In0.75Ga0.25As/InAs0.875P0.125 on In0.3125Ga0.6875As(001) by ML-HSE06 + spin-orbit coupling (remark: this method failed a lab check) → hole barrier from the first layer into the second 0.0 eV
In0.6875Al0.125Ga0.1875As/In0.1875Ga0.8125As0.25Sb0.75 on InAs0.4375P0.5625(001) by ML-HSE06 + spin-orbit coupling (remark: this method failed a lab check) → hole barrier from the first layer into the second -0.7 eV
GaAsSb (Sb fraction 0.125)/AlAs0.3125P0.1875Sb0.5 heterojunction on GaAs(110) by ML-HSE06 + spin-orbit coupling (remark: this method failed a lab check) → hole barrier from the first layer into the second 0.1 eV
AlGaSb (Al fraction 0.875)/CdSe heterojunction on ZnTe(110) by ML-HSE06 + spin-orbit coupling (remark: this method failed a lab check) → hole barrier from the first layer into the second 1.3 eV
In0.375Ga0.625As0.375P0.625/ZnSSe (Se fraction 0.3125) heterojunction on In0.3125Al0.6875P(001) by ML-HSE06 + spin-orbit coupling (remark: this method failed a lab check) → hole barrier from the first layer into the second 1.0 eV
In0.1875Al0.8125As0.0625P0.9375/GaAs0.375P0.625 on GaAs(001) by ML-HSE06 + spin-orbit coupling (remark: this method failed a lab check) → hole barrier from the first layer into the second -0.6 eV
Zn0.9375Mg0.0625S0.125Se0.875/AlAsP (P fraction 0.5) heterojunction on In0.625Al0.375As(001) by ML-HSE06 + spin-orbit coupling (remark: this method failed a lab check) → hole barrier from the first layer into the second -0.4 eV
InGaAs (In fraction 0.4375)/In0.4375Ga0.5625As0.3125Sb0.6875 heterojunction on InP(001) by ML-HSE06 + spin-orbit coupling (remark: this method failed a lab check) → hole barrier from the first layer into the second -0.7 eV